Estimates, from a fitted model

Columns: ML-estimated lattice parameter a [ångströms]; ML-estimated energy of formation [eV atom⁻¹]; ML-estimated T_m [K]; ML-estimated Young's modulus [GPa]
FeNiSn (No. 194) = 4.50 -0.15 1198 130
V2Ge0.12As0.88C (No. 194) = 3.12 -0.56 2087 270
Hf0.08Mo0.92B2 (No. 191) = 3.06 -0.43 2684 450
HgSe0.43S0.57 (No. 216) = 5.99 -0.22 1062 41
MnSi6Ge6Mo4 (No. 229) = 5.53 -0.26 1634 290
Fm-3m K6InCl8 = 12.7 -2.06 852 21
Fm-3m GeRhFePt = 5.82 -0.37 1398 150
MnCo2Si2 (No. 139) = 3.96 -0.41 1616 250
BaP2Pt6 (No. 205) = 7.5 -0.63 1605 120
Nd4Ga8Ni15 (No. 223) = 6.7 -0.52 1396 130
P6122 NaFeAsP2O11 = 7.6 -1.94 919 80
Ge2Co2B (No. 139) = 4.62 -0.19 1256 210
Pm-3m Mn4H0.04N0.76 = 3.93 -0.16 1446 220
Ca3Ta2O8 (No. 88) = 7.0 -3.32 1997 140
Pm-3m MgNi3C0.89B0.11 = 4.13 -0.17 1468 160
P63/mmc Fe0.4Os0.6 = 2.77 0.04 2347 490